Neural-network predictions for known or invented materials (not simulated directly).

1. barium tungsten oxide-II: ML-r2SCAN+U CBM effective mass 3.7 mₑ
2. SrTe (100)/Na2PtO2 (001): ML-r2SCAN+rVV10 (remark: this method failed a lab check) work of separation W_sep 0.51 J/m2
3. junction between Ba0.5Pb0.5Hf0.5Sn0.5O3 and PbHfO3, coherently strained to (001)-oriented LaAl0.75Sc0.25O3: an ML model of a dielectric-dependent hybrid + SOC (remark: this method failed a lab check) barrier height for electrons going from Ba0.5Pb0.5Hf0.5Sn0.5O3 to PbHfO3 -0.52 eV
4. Sr3Fe24MoO41 (space group P1): ML-r2SCAN+U modulus of rigidity (G) 60 GPa
5. Rb4V2CuAuO8 (space group P1), vacancy on the vanadium sublattice: ML-r2SCAN with HSE06 band edges (remark: further charges may be stable) (0/+1) charge transition level above the VBM 0.63 eV
6. Si20.3Ti13O66.7 glass: an ML model of a learned potential ρ 2.71 g/cm^3
7. KZn2F5 (space group P4132): ML-DFT-r2SCAN CBM effective mass 0.50 mₑ
8. I-4 Ni3P(110) on Fd-3m Ho2Zr2O7(110): ML-r2SCAN+rVV10 (remark: this method failed a lab check) work of separation W_sep 1.01 J/m2